CuScSe₃Sr (space group P2₁/m), H interstitial, in the growth regime where the defect forms most readily | ML-r2SCAN with HSE06 band edges (remark: further charges may be stable) | formation energy for EF in the middle of the band gap 1.86 eV
AlLaNi (space group C2/m), neutral Ni vacancy, in the nickel-rich limit | ML-DFT (r2SCAN) | formation energy 1.33 eV